According to ML-HSE06 hybrid DFT, a Ca2MnTeO6(001) slab in I4/m, no. 87 (from the bulk band edges) has an ionisation energy of 3.86 eV. According to ML-HSE06 hybrid DFT, a-Ga11S58Se26Si5 (remark: a learned potential made the glass) has an estimated band gap excluding tail states of 2.27 eV. According to ML-r2SCAN meta-GGA, the ZrGe/ZnO(10-10) metal-semiconductor junction has an interfacial energy of -1.47 J/m^2. At the ML-r2SCAN with HSE06's shift level, a-HfO2-Al2O3-GeO2-ZrO2 (20.3 mol% GeO2, 19.2 mol% ZrO2 and 13 mol% Al2O3, balance HfO2) (remark: a learned potential made the glass; this method failed a lab check) shows an estimated Tauc gap of 5.37 eV. According to ML-r2SCAN+rVV10, FrRbH2Cl4 in I422, no. 97 has a formation energy from the elements of -1.48 eV per atom. At the ML-r2SCAN meta-GGA level, a BaMoO3(0001) slab in P6_3/mmc, no. 194 shows a work function Φ of 3.06 eV. At the ML-r2SCAN+rVV10, without spin-orbit coupling, averaged at 300 K, over all directions level, Sc2In6Sb2S15 in Pnma, no. 62 shows a mean hole effective mass m_h* of 2.92 m0. According to ML-r2SCAN meta-GGA, Ca2CrRe2O12 in C2/c, no. 15 has a m_h* of 10.4 m0. At the ML-r2SCAN+rVV10 level, Ba3Mg2Ag2SbAs3 in P3, no. 143 shows a CBM effective mass of 0.29 m0. At the ML-r2SCAN with HSE06 band edges level, a N-on-O substitution (NO) in tetragonal zirconia (optimal growth conditions for forming the defect) (remark: further charges may be stable) shows an energy of defect formation with the Fermi level at the gap centre of 1.41 eV. At the ML-r2SCAN meta-GGA level, the a-Al2O3–Sr3Ru interface (remark: a learned potential made the glass; this method failed a lab check) shows an effective work function of 3.25 eV. At the ML-r2SCAN+rVV10 level, a-Sb51Se33Ta16 (remark: a learned potential made the glass) shows a ρ of 6.66 g/cm^3.